ML estimates for real and hypothetical materials (not simulated directly)

We ran ML-HSE06 hybrid DFT on the (0001) surface of Ba2BN2F [R-3m] (from the bulk band edges) and found that its ionization energy is 4.0 eV.
We ran ML-r2SCAN with hybrid band edges on 4H-SiC with a Hf0.8Sc0.2O1.9 overlayer (remark: a learned potential made the glass; this method failed a lab check) and found that its conduction band offset Ec(Hf0.8Sc0.2O1.9) − Ec(4H-SiC) is 0.8 eV.
We ran ML-r2SCAN+rVV10 on a neutral Br vacancy in OsHgBr6 [C2/c] (Br-rich limit) and found that its E_form is 1.6 eV.
We ran ML-r2SCAN meta-GGA on Rh2PdZr8HfY [Pm] and found that its ωp is 2.2 eV.
When HgO/MgxZn1−xO (x = 0.375), coherently strained to (0001)-oriented Mg0.375Zn0.625O is calculated with ML-HSE06 + spin-orbit coupling (remark: this method failed a lab check), the valence band offset Ev(HgO) − Ev(Mg0.375Zn0.625O) is 0.7 eV.
When Ni substituting for Zn in ZnCdSe2 [I-42d] is calculated with ML-r2SCAN+rVV10 with HSE06 band edges (remark: further charges may be stable), the trap level Et − Ev (0/1+) is 0.2 eV.
When amorphous Si0.42Ta0.36Y0.22O1.557N0.342 is calculated with ML-r2SCAN meta-GGA (remark: a learned potential made the glass), the predicted energy gap including band tails is 3.1 eV.
When amorphous Ni77B23 is calculated with ML-r2SCAN meta-GGA (remark: a learned potential made the glass), the density ρ is 8.4 g/cc.
We ran ML-r2SCAN+U on BiFe2Ta2PuBaO14 [P-1] and found that its predicted electronic band gap is 1.5 eV.
When AuLaCaTe3 [P2_1/c] is calculated with ML-r2SCAN+rVV10, the electron effective mass m* is 0.6 m_0.
We ran ML-r2SCAN meta-GGA on a neutral S vacancy in Ca27Te2S25 [Immm] (S-rich limit) and found that its E_form is 5.3 eV.
When Nb substituting for Hf in Bi6HfO16P2 [C2] is calculated with ML-DD-RSH-CAM (remark: further charges may be stable), the trap level Et − Ev (0/1+) is 3.7 eV.
When Sn2Zr5C3 (0001) [R-3m] is calculated with ML-RPBE, the E_ads(O) from RPBE is -3.1 eV.
When Np2MgTl2Se6 [R-3] is calculated with ML-r2SCAN+rVV10, the electron effective mass m* is 6 m_0.
We ran ML-r2SCAN meta-GGA on LuRhO3 (10-12) [P6_322] and found that its ionization energy is 4.6 eV.
We ran ML-r2SCAN meta-GGA on the GaAs(110)–ScAg interface and found that its energy per unit interface area is -1.0 J m-2.
We ran ML-r2SCAN meta-GGA on Ir2ZnCa2Te3 [Cm] and found that its shear modulus μ is 23 GPa.
We ran ML-r2SCAN+rVV10 on amorphous As11Ga5Se84 (remark: a learned potential made the glass) and found that its density ρ is 4.3 g/cc.
We ran ML-r2SCAN+rVV10 on a ZrSiSe contact to monolayer HfS2 and found that its unrelaxed work of separation W_sep is 0.3 J m-2.
When a Ni(111) contact to monolayer α-In2Se3 (tetrahedral In down) is calculated with ML-r2SCAN+rVV10 with HSE06 band edges (remark: this method failed a lab check), the n-type SBH is 0.3 eV.
We ran ML-r2SCAN+rVV10 with HSE06 band edges on Cl on Se's site in SrTeSe2 [Pm] (in the growth that favours it most) (remark: further charges may be stable) and found that its defect formation energy at mid-gap is 0.7 eV.
We ran ML-r2SCAN meta-GGA on SnIrRu2 [P2_1/m] and found that its shear modulus μ is 96 GPa.
We ran ML-r2SCAN meta-GGA on Zr5Si3 on CdSe(0001) and found that its energy per unit interface area is -0.4 J m-2.
When Sn4GePI (121) [I-4] is calculated with ML-r2SCAN meta-GGA, the surface energy γ is 0.4 J m-2.
We ran ML-r2SCAN+rVV10 on SnBeSb2 [I-42d] (remark: without LO-TO splitting) and found that its ω_max(Γ) is 499 cm⁻¹.
When the (0001) surface of W2ZrS2 [R-3m] is calculated with ML-r2SCAN+D4, the WF is 5.6 eV.
We ran ML-r2SCAN meta-GGA on Al11TlO17 [P6_3/mmc] and found that its ε(0) is 13.
When largely disordered Sc3W on amorphous ZrO2 is calculated with ML-r2SCAN meta-GGA (remark: a learned potential made the glass; this method failed a lab check), the effective metal work function is 3.5 eV.
When a dilute B solute on P's site in P [Cmce] is calculated with ML-r2SCAN+rVV10, the solution energy referenced to the solute's elemental chemical potential is 0.9 eV.
We ran ML-r2SCAN meta-GGA on Ti4B2N (110) [I4] and found that its WF is 3.3 eV.
When a H interstitial defect in lead zirconate titanate 50/50 [R3m] is calculated with ML-HSE06 hybrid DFT (remark: further charges may be stable), the trap level Et − Ev (0/1+) is 3.3 eV.
When AuTa3O8 [P21/c] is calculated with ML-r2SCAN meta-GGA, the ε(0) is 33.